Approximate values from a learned model (not calculations):

At the ML-r²SCAN+rVV10 level, the Ti(0001)/ML α-In2Se3 (octahedral In down) contact shows a Wad (unrelaxed) of 6.54 J m⁻². At the ML-r²SCAN+rVV10 level, monolayer h-BN on Re(0001) shows a Wad (unrelaxed) of 0.89 J m⁻². According to ML-r²SCAN+rVV10, the In(001)/ML PtTe2 contact has a Wad (unrelaxed) of 0.52 J m⁻². At the ML-r²SCAN+rVV10 level, the Ag(111)/ML ZrNCl contact shows a Wad (unrelaxed) of 0.42 J m⁻². At the ML-r²SCAN+rVV10 level, the TiN(110)/ML SnSe2 contact shows a Wad (unrelaxed) of 3.55 J m⁻². According to ML-r²SCAN+rVV10, the CoSi2(111)/ML SnS2 contact has a Wad (unrelaxed) of 0.90 J m⁻². At the ML-r²SCAN+rVV10 level, the Ni(100)/ML α-In2Se3 (tetrahedral In down) contact shows a Wad (unrelaxed) of 3.63 J m⁻². According to ML-r²SCAN+rVV10, the ZrSiSe/ML Bi2Se3 contact has a Wad (unrelaxed) of 0.29 J m⁻².